# Learned estimates of DFT results (not calculations)

Crystal & Symmetry & System & Functional & Remark & Result \\
\hline
Lu4MnSe7 & Cm & - & ML-DFT-HSE06 & - & optical dielectric constant 7.24 \\
ordered GaAs0.5P0.5 & R3m & Mg_Ga & ML-DFT-HSE06 & further charges may be stable & acceptor ionization energy (0/1-) 0.03 eV \\
glassy Se76Si18Ge6 & - & - & ML-r2SCAN+rVV10 & a learned potential made the glass & density 3.68 g/cm^3 \\
nickel monoboride (010) on top of indium tantalate (010) & - & - & ML-r2SCAN+rVV10 with HSE06 band edges & this method failed a lab check & electron injection barrier 1.98 eV \\
PtMg2Ni9 & R-3m & (10-11) surface & ML-DFT-r2SCAN & - & workfunction 4.07 eV \\
LiY4Mg4ScIn4 & P-1 & - & ML-DFT-r2SCAN & - & predicted electronic band gap 0.00 eV \\
1L molybdenum ditelluride/tin(100) & - & - & ML-r2SCAN+rVV10 with HSE06 band edges & this method failed a lab check & electron injection barrier 0.56 eV \\
ZrCr2 on a silicon(111) substrate & - & - & ML-r2SCAN with HSE06 band edges & this method failed a lab check & electron injection barrier 0.33 eV \\
1L titanium trisulfide/niobium carbide (100) & - & - & ML-r2SCAN+rVV10 with HSE06 band edges & this method failed a lab check & electron injection barrier 0.11 eV \\
amorphous Sn69Ni31 oxide & - & - & ML-r2SCAN with HSE06's shift & a learned potential made the glass; this method failed a lab check & predicted Eg (Tauc) 2.31 eV \\
W2PdPt8 & C2/m & - & ML-DFT-r2SCAN & - & E_form -0.22 eV per atom \\
ilmenite-type calcium stannate (01-12) with a platinum(II) sulfide (110) overlayer & - & - & ML-r2SCAN+rVV10 with HSE06 band edges & - & valence band step from CaSnO3 to PtS 2.54 eV \\